Surrogate-model predictions

| compound | symmetry | system | functional | remark | result |
|---|---|---|---|---|---|
| GaAs | - | manganese atom occupying a gallium lattice site next to a beryllium atom occupying a gallium lattice site (Mn_Ga–Be_Ga) | ML-HSE06 hybrid DFT | shallow levels aren't counted | (−/2−) double acceptor level above the valence band 0.63 eV |
| 2H-WSe2 | - | silicon atom occupying a selenium lattice site next to an aluminum atom occupying a tungsten lattice site (Si_Se–Al_W) | estimated HSE06 hybrid DFT | shallow levels aren't counted | (+/0) donor level above the valence band 0.07 eV |
| AlN | - | tin atom occupying an aluminum lattice site next to a molybdenum atom occupying an aluminum lattice site (Sn_Al–Mo_Al) | ML-predicted HSE06 hybrid DFT | shallow levels aren't counted | (−/2−) double acceptor level above the valence band 5.04 eV |
| bixbyite In2O3 | Ia-3 | Re on In's site next to Sc on In's site | ML-predicted HSE06 hybrid DFT | shallow levels aren't counted | (2+/+) double donor level above the valence band 2.3 eV |
| 4H-SiC | - | fluorine atom occupying a carbon lattice site next to a silver atom occupying a carbon lattice site (F_C–Ag_C) | surrogate HSE06 hybrid DFT | shallow levels aren't counted | (0/−) acceptor level above the valence band 2.24 eV |
| MgO | - | carbon atom occupying an oxygen lattice site next to an aluminum atom occupying a magnesium lattice site (C_O–Al_Mg) | ML-predicted HSE06 hybrid DFT | shallow levels aren't counted | (5+/3+) transition level above the valence band 1.28 eV |
| Si | - | interstitial manganese next to interstitial potassium (Mn_i–K_i) | ML-HSE06 hybrid DFT | shallow levels aren't counted | (+/0) donor level above the valence band 1.04 eV |
| monoclinic ZrO2 | P21/c | Ba on Zr's site next to Ta on Zr's site | surrogate HSE06 hybrid DFT | shallow levels aren't counted | (−/2−) double acceptor level above the valence band 4.94 eV |
| ZnTe | F-43m | Mn on Zn's site next to a vacancy of Te | ML-predicted HSE06 hybrid DFT | shallow levels aren't counted | (0/−) acceptor level above the valence band 1.39 eV |
| theta-Al2O3 | - | aluminum self-interstitial next to a bromine atom occupying an oxygen lattice site (Al_i–Br_O) | ML-estimated HSE06 hybrid DFT | shallow levels aren't counted | (2+/0) transition level above the valence band 5.47 eV |
| wurtzite ZnO | P63mc | Lu on Zn's site next to a vacancy of Zn | surrogate HSE06 hybrid DFT | shallow levels aren't counted | (+/0) donor level above the valence band 0.31 eV |
| c-BN | - | missing nitrogen atom next to a potassium atom occupying a boron lattice site (v_N–K_B) | estimated HSE06 hybrid DFT | shallow levels aren't counted | (+/0) donor level above the valence band 1.82 eV |
| monoclinic HfO2 | P21/c | C on O's site next to P on Hf's site | surrogate HSE06 hybrid DFT | shallow levels aren't counted | (5+/3+) transition level above the valence band 2.21 eV |
| cubic BAs | - | interstitial hydrogen next to a nitrogen atom occupying an arsenic lattice site (H_i–N_As) | surrogate HSE06 hybrid DFT | shallow levels aren't counted | (+/0) donor level above the valence band 0.44 eV |
| cubic Y2O3 | Ia-3 | interstitial O next to interstitial vanadium (V, which isn't a vacancy) | ML-HSE06 hybrid DFT | shallow levels aren't counted | (+/0) donor level above the valence band 3.13 eV |
| 2H-MoS2 | - | beryllium atom occupying a molybdenum lattice site next to a boron atom occupying a molybdenum lattice site (Be_Mo–B_Mo) | ML-HSE06 hybrid DFT | shallow levels aren't counted | (2−/3−) triple acceptor level above the valence band 1.07 eV |
| α-CaF2 | - | magnesium atom occupying a calcium lattice site next to a carbon atom occupying a calcium lattice site (Mg_Ca–C_Ca) | surrogate HSE06 hybrid DFT | shallow levels aren't counted | (2−/3−) triple acceptor level above the valence band 7.94 eV |
| Ge | - | tellurium on a lattice site next to bismuth on a lattice site (Te_Ge–Bi_Ge) | surrogate HSE06 hybrid DFT | shallow levels aren't counted | (3+/+) transition level above the valence band 0.24 eV |
| zincblende ZnS | - | missing zinc atom next to a lanthanum atom occupying a zinc lattice site (v_Zn–La_Zn) | ML-estimated HSE06 hybrid DFT | shallow levels aren't counted | (+/−) transition level above the valence band 0.67 eV |
| zinc-blende GaSb | F-43m | I on Sb's site next to interstitial Ni | surrogate HSE06 hybrid DFT | shallow levels aren't counted | (2+/0) transition level above the valence band 0.54 eV |
| HfZrO4 | #7 | zirconium on the hafnium site next to a sulfur atom occupying an oxygen lattice site (Zr_Hf–S_O), alloy in an ordered configuration | surrogate HSE06 hybrid DFT | shallow levels aren't counted | (2+/0) transition level above the valence band 2.09 eV |
| rutile GeO2 | - | chlorine atom occupying an oxygen lattice site next to a boron atom occupying a germanium lattice site (Cl_O–B_Ge) | estimated HSE06 hybrid DFT | shallow levels aren't counted | (+/0) donor level above the valence band 0.13 eV |
| GaN | - | interstitial oxygen next to a tungsten atom occupying a gallium lattice site (O_i–W_Ga) | ML-HSE06 hybrid DFT | shallow levels aren't counted | (+/0) donor level above the valence band 2.27 eV |
| ZrSiO4 | #141 | interstitial chlorine next to interstitial carbon (Cl_i–C_i) | ML-predicted HSE06 hybrid DFT | shallow levels aren't counted | (5+/3+) transition level above the valence band 1.62 eV |
| diamond (C) | - | carbon self-interstitial next to zinc on a lattice site (C_i–Zn_C) | surrogate HSE06 hybrid DFT | shallow levels aren't counted | (+/0) donor level above the valence band 2.16 eV |
| wurtzite BeO | - | lithium atom occupying a beryllium lattice site next to a carbon atom occupying a beryllium lattice site (Li_Be–C_Be) | ML-HSE06 hybrid DFT | shallow levels aren't counted | (−/3−) transition level above the valence band 8 eV |
| rutile TiO2 | P42/mnm | As on Ti's site next to Ga on Ti's site | surrogate HSE06 hybrid DFT | shallow levels aren't counted | (0/2−) transition level above the valence band 2.82 eV |
| 2H-WS2 | - | silicon atom occupying a sulfur lattice site next to a gallium atom occupying a sulfur lattice site (Si_S–Ga_S) | ML-estimated HSE06 hybrid DFT | shallow levels aren't counted | (−/2−) double acceptor level above the valence band 1.45 eV |
| alpha-quartz SiO2 | - | antimony atom occupying a silicon lattice site next to a gallium atom occupying an oxygen lattice site (Sb_Si–Ga_O) | surrogate HSE06 hybrid DFT | shallow levels aren't counted | (4+/3+) transition level above the valence band 0.63 eV |
| sinoite (Si2N2O) | - | niobium atom occupying a silicon lattice site next to a chlorine atom occupying a nitrogen lattice site (Nb_Si–Cl_N) | ML-estimated HSE06 hybrid DFT | shallow levels aren't counted | (3+/2+) triple donor level above the valence band 1.67 eV |
| rutile SnO2 | #136 | zinc atom occupying a tin lattice site next to a bromine atom occupying an oxygen lattice site (Zn_Sn–Br_O) | ML-HSE06 hybrid DFT | shallow levels aren't counted | (3+/+) transition level above the valence band 0.45 eV |
| ceria (CeO2) | Fm-3m | interstitial F next to interstitial vanadium (V, which isn't a vacancy) | surrogate HSE06 hybrid DFT | shallow levels aren't counted | (0/−) acceptor level above the valence band 3.16 eV |